Estimates from a network trained on simulations.

At the ML-r2SCAN+D3 level, a-Sb₂₁Te₄₂Se₃₇ (remark: a learned potential made the glass) shows a predicted bandgap energy with band tails omitted of 0.94 eV.